ML estimates (not first-principles results).

| crystal | space group | functional | formation energy per atom [eV/atom] |
|---|---|---|---|
| Ca2Rh2ZnGa | Ibam | ML-r²SCAN | -0.6 |
| YPdAg | Pmma | ML-r²SCAN | -0.6 |
| Y2MgPtO6 | P2_1/c, no. 14 | ML-r²SCAN | -2.8 |
| Ba7SrPb6Ge2O24 | R3, no. 146 | ML-HSE | -1.8 |
| ZrAl5 | Cmmm, no. 65 | ML-r²SCAN | -0.3 |
| VSbS3 | Cm | ML-r2SCAN+rVV10 | -0.7 |
| Ba3Pd3Al | Cmcm, no. 63 | ML-r²SCAN | -0.6 |
| Sc7TaIr3Pd5 | P4/mmm, no. 123 | ML-r²SCAN | -0.9 |
| Mg4Ir2SnSi | P-6m2, no. 187 | ML-r²SCAN | -0.5 |
| Mn2NbSe4 | P-1 | ML-r²SCAN | -0.9 |
| YNiPtIn | P-6m2, no. 187 | ML-r²SCAN | -0.7 |
| CoTi4N3 | P6_3/mmc, no. 194 | ML-r²SCAN | -1.5 |
| Al9Ni2IrPd2Rh4 | P-3, no. 147 | ML-r²SCAN | -0.9 |
| Ir5Bi3 | Cmmm, no. 65 | ML-r²SCAN | 0.2 |
| Ra3Ca9Te8I8 | C2/c, no. 15 | ML-r2SCAN+rVV10 | -1.9 |
| La2YMg3 | P4/mmm, no. 123 | ML-r²SCAN | -0.1 |